Estimated by a model fitted to DFT

1. V₃Sn (100)/CaWO₄ (101) junction: ML-predicted r²SCAN+rVV10 (remark: this method failed a lab check: work of separation) interface separation energy 1.2 J/m2
2. rutile-structured ZnF₂ (110)/La (111) interface: ML-predicted r²SCAN+rVV10 (remark: this method failed a lab check: a work of adhesion's change between two substrates) work of interfacial separation per unit area 2.1 J/m2
3. R-3m SrCN2(01-12) on P63/mmc AgAlO2(10-10): ML-predicted r²SCAN+rVV10 interface separation energy 0.8 J/m2
4. PbS (111)/TlBiS₂ (101̄1) junction: ML-predicted r²SCAN+rVV10 interface separation energy 0.5 J/m2